Rough figures, taken from calculations and perturbed at random.

Note on a beryllium–beryllium defect pair (Be_B–Be_B) in h-boron nitride: binding energy (positive if they attract) (Fermi level at mid-gap) with approximate HSE06 is about -1.2 eV.
For an iron–nitrogen defect pair (Fe_Ga–N_O) in beta-gallium oxide (C2/m, No. 12) (remark: the host may rearrange around Fe_Ga–N_O(+4); Fe_Ga–N_O(+4) may not be converged), the approximate HSE06 binding energy (positive if they attract) (Fe_Ga(0) + N_O(+4) → Fe_Ga–N_O(+4)) is -0.62 eV.
Checked the approximate r2SCAN binding energy (positive if they attract) (B_Ga(0) + Cd_Ga(0) → B_Ga–Cd_Ga(0)) for a boron–cadmium defect pair (B_Ga–Cd_Ga) in hexagonal gallium nitride and got about -0.38 eV.
For a vacancy–oxygen defect pair (V_Si–O_i) in zinc blende Si0.5Ge0.5 (ordered mixed crystal) (remark: v_Si–O_i(-2) can rearrange into a lower defect), approximate HSE06 gives the binding energy (positive if they attract) (v_Si(-2) + O_i(0) → v_Si–O_i(-2)) as 1.12 eV.
In this work, the binding energy (positive if they attract) (Ca_Hf(0) + Zr_Hf(0) → Ca_Hf–Zr_Hf(0)) for a calcium–zirconium defect pair (Ca_Hf–Zr_Hf) in monoclinic hafnium oxide (remark: the host may rearrange around Ca_Hf–Zr_Hf(0); the host may rearrange around Ca_Hf(0)) at the approximate r2SCAN level is -0.26 eV.
The approximate HSE06 binding energy (positive if they attract) (P_C(+1) + C_i(+1) → P_C–C_i(+2)) for a phosphorus–carbon defect pair (P_C–C_i) in 4H-silicon carbide is -0.37 eV.
Checked the approximate r2SCAN binding energy (positive if they attract) (Cd_Ga(-1) + Te_P(+1) → Cd_Ga–Te_P(0)) for a cadmium–tellurium defect pair (Cd_Ga–Te_P) in cubic gallium phosphide and got 0.8 eV.
Applied to a lithium–zinc defect pair (Li_Zn–Zn_Ga) in IGZO (P2/m, No. 10, ordered mixed crystal), approximate HSE06 gives the binding energy (positive if they attract) (Li_Zn(-1) + Zn_Ga(-1) → Li_Zn–Zn_Ga(-2)) as about -0.6 eV.
For an aluminum–hydrogen defect pair (Al_Ti–H_i) in rutile titanium dioxide (remark: sensitive to the host's soft mode), approximate HSE06 gives the binding energy (positive if they attract) (Fermi level at mid-gap) as about 0.07 eV.
Next is Ge on Si's site next to Mg on Si's site in 4H-SiC (P63mc), where approximate r2SCAN puts the binding energy (positive if they attract) (Ge_Si(0) + Mg_Si(-1) → Ge_Si–Mg_Si(-1)) at about 0.01 eV.
The predicted binding energy (positive if they attract) (Al_B(-2) + N_B(0) → Al_B–N_B(-2)) for an aluminum–nitrogen defect pair (Al_B–N_B) in h-boron nitride (P63/mmc, No. 194) (remark: some electrons of Al_B–N_B(-2) may be the host's own; the host may rearrange around Al_B–N_B(-2); some electrons of Al_B(-2) may be the host's own), using approximate HSE06, is 1.05 eV.
Question: For a gallium–lithium defect pair (Ga_Zn–Li_Zn) in wurtzite zinc oxide (remark: Li_Zn probably holds its hole too weakly here), what is the binding energy (positive if they attract) (Fermi level at the conduction band's bottom) in approximate HSE06? Answer: 1.0 eV.
We report the approximate HSE06 binding energy (positive if they attract) (Fermi level at mid-gap) for a carbon–zirconium defect pair (C_O–Zr_Ga) in monoclinic gallium oxide as -1.57 eV.
The approximate HSE06 prediction for the binding energy (positive if they attract) (Fermi level at mid-gap) of N on O's site next to N on O's site in rutile GeO2 (P42/mnm) is -0.23 eV.
The approximate PBE0 data give the binding energy (positive if they attract) (Mg_Zr(-2) + v_O(+1) → Mg_Zr–v_O(-1)) for Mg on Zr's site next to a vacancy of O in monoclinic ZrO2 (P21/c) as about 0.9 eV.
The short answer is that the approximate r2SCAN binding energy (positive if they attract) (H_i(+1) + O_i(-2) → H_i–O_i(-1)) for a hydrogen–oxygen defect pair (H_i–O_i) in ordered Hf0.5Zr0.5O2 (Pc, No. 7, ordered mixed crystal) is about 0.37 eV.
